Estimated by a model fitted to DFT

sapphire (aluminium oxide), (Fe_Al–F_i) defect complex
functional: estimated DFT-HSE06
binding energy (positive if they attract) (Fe_Al(+1) + F_i(+1) → Fe_Al–F_i(+2)): 0.01 eV

4H-carborundum, (Te_Si–Ti_Si) defect complex
functional: estimated DFT-HSE06
binding energy (positive if they attract) (Te_Si(0) + Ti_Si(-1) → Te_Si–Ti_Si(-1)): 0.5 eV

hafnon (hafnium(IV) silicate), (C_O–V_O) defect complex
functional: ML-estimated DFT-HSE06
binding energy (positive if they attract) (between neutral defects): 2.04 eV

ordered Hf0.5Zr0.5O2 [Pc], (Si_Zr–Ta_Hf) defect complex, an ordered alloy
functional: ML-DFT-HSE06
binding energy (positive if they attract) (between neutral defects): 0.17 eV

hexagonal lanthanum(III) oxide, (Be_La–V_O) defect complex
functional: ML-estimated DFT-HSE06
binding energy (positive if they attract) (Be_La(-1) + v_O(+2) → Be_La–v_O(+1)): 0.95 eV

β-gallia, (Ge_Ga–Zn_Ga) defect complex
functional: surrogate DFT-HSE06
binding energy (positive if they attract) (Ge_Ga(+1) + Zn_Ga(+1) → Ge_Ga–Zn_Ga(+2)): -0.19 eV

α-quartz silicon(IV) oxide, (As_O–Zr_Si) defect complex
functional: ML-DFT-HSE06
binding energy (positive if they attract) (As_O(+1) + Zr_Si(0) → As_O–Zr_Si(+1)): 0.98 eV

wurtzite aluminium nitride [P6_3mc], (Mn_Al–O_N) defect complex
functional: estimated DFT-HSE06
binding energy (positive if they attract) (Mn_Al(-1) + O_N(+1) → Mn_Al–O_N(0)): 1.11 eV

hexagonal gallium mononitride, (Be_Ga–Sr_Ga) defect complex
functional: ML-DFT-HSE06
binding energy (positive if they attract) (Be_Ga(0) + Sr_Ga(0) → Be_Ga–Sr_Ga(0)): 1.27 eV

diamond cubic Si [Fd-3m], S on Si's site next to interstitial Mn
functional: surrogate DFT-HSE06
binding energy (positive if they attract) (between neutral defects): 1.5 eV

CaF2 [Fm-3m], Mo on Ca's site next to a vacancy of F
functional: surrogate DFT-HSE06
binding energy (positive if they attract) (Fermi level at mid-gap): -0.35 eV

bixbyite indium sesquioxide, (Cd_In–Cu_In) defect complex
functional: ML-predicted DFT-HSE06
binding energy (positive if they attract) (Fermi level at the host's own trapped hole's level): 0.41 eV

monoclinic hafnium dioxide [P2_1/c], (W_Hf–Cr_i) defect complex
functional: ML-DFT-HSE06
binding energy (positive if they attract) (W_Hf(+2) + Cr_i(+1) → W_Hf–Cr_i(+3)): -0.02 eV

monoclinic zirconium oxide [P2_1/c], (Ca_Zr–Hf_Zr) defect complex
functional: ML-estimated DFT-HSE06
binding energy (positive if they attract) (Ca_Zr(0) + Hf_Zr(0) → Ca_Zr–Hf_Zr(0)): 0.02 eV

rock-salt magnesium monoxide, (Sc_Mg–Sn_Mg) defect complex
functional: ML-predicted DFT-HSE06
binding energy (positive if they attract) (Sc_Mg(+1) + Sn_Mg(0) → Sc_Mg–Sn_Mg(+1)): 0.19 eV

zinc-blende gallium monoarsenide, (Nb_Ga–F_i) defect complex
functional: estimated DFT-HSE06
binding energy (positive if they attract) (Nb_Ga(0) + F_i(-1) → Nb_Ga–F_i(-1)): 0.36 eV